crystal	space group	system	method	ionization energy [eV]
(100)-oriented Ga2AgLiSe4 surface	I-4	from the bulk band edges	ML-HSE06	6.68
Cd2RuCl6	R-3	(0001) surface, from the bulk band edges	ML-r2SCAN+rVV10	5.92
Ga3AlSb4	P-43m	(111) surface, from the bulk band edges	ML-r2SCAN+rVV10	4.64
C9H12O4	P2/c	(010) surface, from the bulk band edges	ML-r2SCAN	5.88
(02-21)-oriented elemental selenium surface	R-3	from the bulk band edges	ML-r2SCAN+rVV10	5.34
Sr2MnTeO6	C2/m	(110) surface, from the bulk band edges	ML-HSE06	3.87
(100)-oriented magnesium tungsten oxide surface	I41/amd	from the bulk band edges	ML-HSE06	9.36
(001)-oriented Bi2Mn2Ba surface	I4/mmm	from the bulk band edges	ML-r2SCAN+rVV10	1.80
(010)-oriented ZnMg2Te2S8 surface	Fdd2	from the bulk band edges	ML-r2SCAN	6.20
AlP	P63mc	(11-20) surface, from the bulk band edges	ML-HSE06	6.12
(111)-oriented Al2MgI4Cl2 surface	C2/c	from the bulk band edges	ML-r2SCAN	6.29
(311)-oriented CdZrAs2O8 surface	C2/m	from the bulk band edges	ML-r2SCAN+rVV10	8.14